Approximate values from a learned model.

Ag2ZnZrTe4 [I-42m]; ML-HSE06+D3; static εr: 10.0
Li2Ni(SO4)2 [P21/c]; ML-r2SCAN+U and HSE06; static εr: 5.64
Sr8Tb2Cu2Te4Se5S2 [P3m1]; ML-r2SCAN and r2SCAN+rVV10; static εr: 13.0
InGeSnP [Pmn21]; ML-r2SCAN+rVV10; static εr: 16.0